Machine-learning estimates, not calculations

ML-predicted HSE06 run on O1 Zn1, complex of a vanadium interstitial and the zinc self-interstitial finished: pairing energy (> 0 is attractive) for neutral defects = 0.19 eV
ML-predicted HSE06 run on monoclinic ZrO2 (P21/c), chlorine–zirconium defect pair (Cl_O–Zr_i) finished: pairing energy (> 0 is attractive) for neutral defects = 0.61 eV
ML-predicted HSE06 run on HfSiO4 (I41/amd), Fe on Si's site next to Na on Si's site finished: pairing energy (> 0 is attractive) for (Fe_Si–Na_Si)′′′ formed from Fe_Si′ + Na_Si′′ = -0.05 eV
ML-estimated HSE06 run on HfZrO4 (Pc), K on Hf's site next to Na on Hf's site, an ordered alloy finished: pairing energy (> 0 is attractive) for (K_Hf–Na_Hf)′′′′ formed from K_Hf′ + Na_Hf′′′ = 0.49 eV
ML-estimated HSE06 run on 4H-SiC (P63mc), Cl on C's site next to Pt on C's site finished: pairing energy (> 0 is attractive) for (Cl_C–Pt_C)^{•••} formed from Cl_C^{•••} + Pt_C^{×} = 0.53 eV
estimated HSE06 run on orthorhombic Hf1 O2 (Pca21), tin–vacancy defect pair (Sn_Hf–V_Hf) finished: pairing energy (> 0 is attractive) for neutral defects = 0.3 eV
ML-predicted HSE06 run on beta-Ga2O3 (C2/m), fluorine–tantalum defect pair (F_O–Ta_Ga) finished: pairing energy (> 0 is attractive) for neutral defects = 0.01 eV
surrogate HSE06 run on orthorhombic N2 O1 Si2 (Cmc21), zinc–vacancy defect pair (Zn_Si–V_Si) finished: pairing energy (> 0 is attractive) for (Zn_Si–V_Si)^{×} formed from Zn_Si′ + V_Si^{•} = 2.05 eV
ML-predicted HSE06 run on diamond cubic Si (Fd-3m), Al on Si's site next to Cl on Si's site finished: pairing energy (> 0 is attractive) for (Al_Si–Cl_Si)^{••} formed from Al_Si′ + Cl_Si^{•••} = 2.1 eV
surrogate HSE06 run on c-BN, strontium–fluorine defect pair (Sr_B–F_i) finished: pairing energy (> 0 is attractive) for (Sr_B–F_i)′ formed from Sr_B^{×} + F_i′ = 1.84 eV
ML-predicted HSE06 run on α-Al2O3 (R-3c), F on O's site next to Sb on Al's site finished: pairing energy (> 0 is attractive) for (F_O–Sb_Al)′′′ formed from F_O′ + Sb_Al′′ = 2.6 eV
ML-HSE06 run on InGaZnO4 (P2/m), Be on In's site next to Sb on Ga's site, an ordered alloy finished: pairing energy (> 0 is attractive) for neutral defects = 3.01 eV